Surrogate-model predictions

With surrogate HSE06, we obtain for a complex of a vanadium interstitial defect and silicon-site tin in α-quartz SiO2 an Eb ((Sn_{Si}–vanadium_{i})⁰ from Sn_{Si}⁰ + vanadium_{i}⁰, positive = bound) of 1.91 eV. With estimated HSE06, we obtain for In on Al's site next to interstitial C in alpha-Al2O3 (R-3c) an Eb (p-type limit, EF = Ev, positive = bound) of -0.15 eV. Calculations on a complex of a chlorine interstitial defect and magnesium-site scandium (Cl_{i}–Sc_{Mg}) in MgO with ML-predicted HSE06 yield an Eb (neutral pair from neutral constituents, positive = bound) of 2.78 eV. With estimated HSE06, we obtain for a complex of a manganese interstitial defect and tellurium on a lattice site (Mn_{i}–Te_{Si}) in Si an Eb ((Te_{Si}–Mn_{i})⁺² from Te_{Si}⁺¹ + Mn_{i}⁺¹, positive = bound) of 0.26 eV.